Estimates for ideal, clean interfaces

P4/nmm LaOCl(001) on R-3m NaErS2(10-14) by surrogate r2SCAN+rVV10 -> W_sep 0.63 J m-2
La2O2Se (0001) on a tetragonal HfO2 (001) substrate by surrogate r2SCAN+rVV10 -> W_sep 1.54 J m-2
Na2S5 (011) on a BaMoO4 (101) substrate by surrogate r2SCAN+rVV10 -> W_sep 0.39 J m-2
YGe (010) on a Ta (110) substrate by surrogate r2SCAN+rVV10 -> W_sep 3.39 J m-2
Ru (0001) on a ScRh3 (111) substrate by surrogate r2SCAN+rVV10 -> W_sep 5.34 J m-2
Mg (0001) on an IrSi (010) substrate by surrogate r2SCAN+rVV10 -> W_sep 2.93 J m-2
P6222 TaGe2(10-10) on Fd-3m Ge(110) by surrogate r2SCAN+rVV10 (remark: this method failed a lab check: work of separation) -> W_sep 2.17 J m-2
Cu2HgSiSe4 (010) on a NaBr (100) substrate by surrogate r2SCAN+rVV10 -> W_sep 0.25 J m-2
Hf5Si3 (10-10) on a Ni3S2 (01-12) substrate by surrogate r2SCAN+rVV10 -> W_sep 4.1 J m-2
tetragonal MoO2 (100) on a GeF2 (100) substrate by surrogate r2SCAN+rVV10 (remark: this method failed a lab check: work of separation) -> W_sep 0.43 J m-2
Ti5Si4 (100) on a Pb3O4 (110) substrate by surrogate r2SCAN+rVV10 (remark: this method failed a lab check: work of separation) -> W_sep 2.78 J m-2
Cd (0001) bonded to Pd-terminated PdCoO2 (0001) (delafossite type) by surrogate r2SCAN+rVV10 (remark: this method has passed no lab check, and failed one on pairs that react) -> W_sep 3.11 J m-2